Estimates, from a fitted model

Columns: ML-estimated Debye temperature [kelvin]; ML-estimated formation enthalpy [eV/atom]; ML-estimated polycrystalline bulk modulus [GPa]
Na3Al: 220 0.04 13.8
TmGe3Ru: 290 -0.59 116
VSbOs: 280 -0.21 159
Pb1.3Sb0.7Au: 140 -0.09 60
K2NiC4N4: 240 -0.16 21.0
Cr2CuFeO6: 540 -1.85 177
Li2Rh3Si2: 430 -0.78 155
TlVI2O8: 230 -0.95 32.1
Nb0.92Hf0.08: 250 -0.03 168
Sr0.2LaBa0.8NiO4: 360 -2.69 120
Fe1.023Sb0.4Bi0.6: 210 0.03 59
Zn2As: 260 -0.17 63
Ta3Zn3C: 350 -0.33 189
SbS2: 220 -0.25 29.3
tetragonal Tb2CoP8 (space group P4/mmm): 440 -0.80 94
AlNb2N: 510 -0.85 198
CsLuO2: 290 -2.96 90
YbGa3Fe: 290 -0.44 92
V2CdO9: 290 -1.55 30.4
Cr0.8Al0.2SiTe3: 210 -0.34 34.4
Ba0.42Ni4Sn3.64Sb8.36: 260 -0.27 76
Ca2Ta2VAgO10: 370 -2.80 113
triclinic In3Se5 (space group P-1): 180 -0.59 30.4
Mn3.35Ga0.65 (space group I4/mmm): 420 -0.12 116